Estimates from a network trained on simulations for possibly hypothetical materials

ML-r²SCAN run on SmIr3B2 (P6/mmm), neutral B vacancy, B-rich (remark: 4f moments left out) finished: change in total magnetic moment = 0.0 μ_B
ML-r2SCAN+rVV10 run on Al2RhY6 (P-62m), (10-12) facet finished: isotropic surface stress f (tensile positive) = 0.6 N/m
ML-r²SCAN run on InLi6Ru3 (P2_1/m) finished: Young's modulus E = 75 GPa
ML-r²SCAN run on Hf2NiRh2RuZn3 (Amm2) finished: stiffness matrix element C13 = 152 GPa